Approximate values from a learned model.

rhombohedral RbTmS₂(10-11) deposited on CaF2-type NiSi₂(110)
functional: ML-r2SCAN+rVV10
remark: this method failed a lab check
W_sep: 0.59 J m-2